Machine-learning estimates, not calculations

Formula	Case	Method	Result
α-Al2O3	Bi interstitial with charge +5	ML-estimated r2SCAN	long-range migration barrier 4.67 eV
fluorite CaF2	S(F) diffusing via V(F) with charge -2	surrogate HSE06	hopping barrier for long-range diffusion 3.26 eV